According to ML-r²SCAN+rVV10, CsRbSiTeO2 [C2/m, monoclinic] has a mh of 2.17 m_0. According to ML-r²SCAN and r²SCAN+rVV10, K2PbTe2 [P21/c] has an optical permittivity ε_opt of 6.00. According to an ML model of a dielectric-dependent hybrid + SOC, BaSnxTi1−xO3 (x = 0.25)/YScxIn1−xO3 (x = 0.5) (substrate: K0.5Ag0.5NbO3(001)) (remark: this method failed a lab check) has a conduction-band edge of the second layer above that of the first layer of 2.94 eV. At the ML-r²SCAN level, the interface between crystalline TaV and amorphous Al2O3, with 2 interfacial O atoms per nm² (remark: a learned potential made the glass; this method failed a lab check) shows an effective work function (EWF) of 3.94 eV. At the ML-r²SCAN level, a film of TaAl3 on diamond(110) shows an interfacial energy per unit area (γ_int) of 3.76 J/m². According to ML-r²SCAN, the (001) surface of Cu3NiTe4 [I-42m, tetragonal] has a ΔE_H* (r2SCAN) of 0.14 eV. According to ML-HSE06, Ag2PdSn [F-43m, cubic] has a predicted Eg of 0.00 eV. At the ML-r²SCAN level, Na3Mg2SbO6 [C2/m, monoclinic] shows a G of 75 GPa.